These calculated values have been blurred a little, so none is exact.

Evaluating the pair binding energy for In$_{\mathrm{Ga}}^{0}$ + N$_{\mathrm{O}}^{-1}$ → (In$_{\mathrm{Ga}}$–N$_{\mathrm{O}}$)$^{-1}$ (> 0 is attractive) for In on Ga's site next to N on O's site in β-Ga2O3 (C2/m) with approximate HSE06 hybrid DFT gives about -0.08 eV.
This section concerns the LaIn$_{0.5}$Al$_{0.5}$O$_3$/SrTiO$_3$ heterojunction (substrate: SrTiO$_3$(001)) (remark: this method failed a lab check: barrier for electrons), whose conduction band offset ΔE$_c$ (positive if lower in the first layer) in approximate dielectric-dependent hybrid+SOC is about -2.6 eV.
This section concerns an Al$_5$C$_3$N (0001) [P6$_3$/mmc]/InGaP$_2$ (112) [P$\bar{4}$m2] [zincblende (110)] stack, whose interfacial work of separation in approximate r2SCAN+rVV10 is about 0.5 J/m2.
Modelling a (10-13) grain boundary in Ru with C in hole 1 and S for its roomy atom with approximate r2SCAN (Ansatz, on a learned potential's structure, mesh ang: 32), one finds that the average segregation energy per defect is -1.27 eV.
Question: For Sb replacing Si in atomic plane 2 of the interface between amorphous Ti$_{0.50}$Si$_{0.50}$ and Si (site 7, coordinated to 2 Ti and 4 Si, wide sample 1), what is the shift in the Schottky barrier for electrons in approximate HSE06+SOC? Answer: -0.1 eV.
Our approximate r2SCAN meta-GGA estimate of the migration barrier in all three dimensions for molybdenum hopping between interstitial positions in lithium tantalate (R3c, rhombohedral, +2 charge state, unpaired electrons: 2) is about 2.22 eV.
In approximate r2SCAN meta-GGA, the E$_b$(sol–vac) (attraction positive) associated with Ga migration by the vacancy mechanism in Ag (Fm-3m, fcc, on Ag's site, paired with a vacancy of Ag) is about 0.07 eV.
The approximate HSE06 hybrid DFT result for the migration barrier in the (0 0 1) plane of oxygen hopping between interstitial positions in aluminum nitride (P6$_3$mc, wurtzite, -2 charge state) is 1.21 eV.
Q: What is the approximate HSE06 hybrid DFT pair binding energy for neutral pair from neutral constituents (> 0 is attractive) for Nb on Zr's site next to Sr on Zr's site in monoclinic ZrO2 (P21/c) (remark: the host may rearrange around Sr_Zr(0))? A: about 2.51 eV.
For monolayer MoSi2N4 on VTe2, the unrelaxed work of adhesion expected from approximate r2SCAN+rVV10 is about 1.24 J/m2.
The entry for oxygen hopping between interstitial positions in SiGe (F$\bar{4}$3m, ordered zinc-blende, neutral) (remark: The final single points moved r2SCAN's barrier by -0.16 eV, so it depends on the k-points, or on which electronic state a run finds) records the approximate r2SCAN meta-GGA migration barrier in all three dimensions as 1.87 eV.
